Estimates, from a fitted model

# ML-estimated volume per atom [Å³ per atom]; ML-estimated coefficient of thermal conductivity [W/(m K)]; ML-estimated Vickers hardness H_V [GPa]; ML-estimated modulus of rigidity [gigapascals]; ML-estimated modulus of compression [GPa]
ZnSrN2 = 15.16 3.02 5.7 50 81
Cu2FePO6 = 11.15 3.82 6.5 43 84
AgF3Se2 = 18.13 0.64 1.09 9 21.9
Ni2ErSb2 = 18.55 18.4 3.53 41 103
CeSbTe4 = 32.1 1.27 1.27 19 39.9
Mo6Na6Se2O25 = 13.75 1.80 2.63 21 42.6
Cu4SmLu = 17.75 22.7 3.51 24 82
RuCdBa2O6 = 14.49 1.97 7.7 45 130
NbH10N4Cl4O6 = 12.38 1.35 0.69 7.5 12.5
Ag3Tm2CsSe5 = 25.9 0.57 1.38 22 45.2
W0.27Mo0.73SF4 = 16.91 1.22 1.65 8 14.0
Co3Sc2Ge4 = 14.94 5.7 7.5 73 141
Cr3Al2Cl8 = 23.2 1.42 1.99 10 18.5
Sr2Si2NiO7 = 13.62 2.69 6.8 48 105
RhPtCd6SmCe2 = 22.7 12.9 2.58 30 76
CuTm2SrO5 = 12.78 2.38 8.3 70 141
CoInSe4Zn = 24.3 2.21 2.55 22 42.9
Fm-3m MgNi2In = 14.43 79 2.44 43 113
Pr2SiS4(CN2) = 20.1 1.68 3.25 24 48.8
MgRbAsO4 = 16.25 2.10 3.45 24 43.1
TiP0.8N0.2O3 (R3c, no. 161) = 12.68 3.34 8.4 37 69
Ga2Lu = 19.67 21.2 3.33 52 82
Nb3YbO5B9F2 = 10.39 6.0 14.4 90 169
PbGd = 28.7 17.4 1.30 28 55
Cr2TiO8 = 13.87 3.23 4.54 28 44.0
Im-3m Gd0.15Zr0.85 = 24.5 12.1 1.71 35 75
Ca2As2H4O9 = 11.26 2.34 3.26 30 57
Nb4Al4Ce3 = 21.1 7.2 5.5 42 98
Sr2As3HO9 = 13.80 1.50 4.14 32 65
MnAs7H8SBrO (P-1, no. 2) = 16.93 1.26 1.45 9 19.4
TmH2FO2 = 9.43 2.06 3.67 41 85
AgTa3Ba4O12 = 14.51 1.52 8.4 60 129